Surrogate-model predictions

Compound; Space group; Case; Theory; Result
SnO2; P42/mnm; interstitial Ta diffusion, rutile, charge +1; surrogate r2SCAN; hopping barrier for long-range diffusion 1.48 eV
diamond; -; As_int(-1); ML-estimated r2SCAN; activation energy for migration 4.15 eV